Properties predicted by machine learning for real and hypothetical materials

[ML-r²SCAN+rVV10] amorphous Se0.96Ge0.04 (remark: a learned potential made the glass): mass density ρ_m = 4.18 g/cm³
[ML-r²SCAN] amorphous Co0.67Nb0.21Si0.12 (remark: a learned potential made the glass): mass density ρ_m = 8.43 g/cm³
[ML-r²SCAN] amorphous Lu0.38N0.29B0.22Ga0.11 (remark: a learned potential made the glass): mass density ρ_m = 9.22 g/cm³
[ML-r²SCAN+rVV10] amorphous Te0.61Ge0.24Nb0.09Ga0.06 (remark: a learned potential made the glass): mass density ρ_m = 5.41 g/cm³
[ML-r²SCAN+rVV10] amorphous Bi0.54Te0.34Se0.12 (remark: a learned potential made the glass): mass density ρ_m = 6.96 g/cm³
[ML-r²SCAN+rVV10] amorphous Nb0.69Zr0.23Si0.04La0.04O2.32 (remark: a learned potential made the glass): mass density ρ_m = 4.59 g/cm³
[ML-r²SCAN+rVV10] amorphous Ti0.69Ta0.21Si0.1O2.1 (remark: a learned potential made the glass): mass density ρ_m = 4.73 g/cm³
[ML-r²SCAN+rVV10] amorphous Zr0.84Si0.16Ox (remark: a learned potential made the glass): mass density ρ_m = 5.02 g/cm³
[ML-r²SCAN] amorphous Nb0.55N0.45 (remark: a learned potential made the glass): mass density ρ_m = 7.26 g/cm³
[ML-r²SCAN] amorphous Ni0.55B0.3Ta0.15 (remark: a learned potential made the glass): mass density ρ_m = 10.26 g/cm³
[ML-r²SCAN+rVV10] amorphous Hf0.51Al0.32Sc0.17O1.75 (remark: a learned potential made the glass): mass density ρ_m = 6.97 g/cm³
[ML-r²SCAN+rVV10] amorphous Ta79Li21 oxide (remark: a learned potential made the glass): mass density ρ_m = 7.13 g/cm³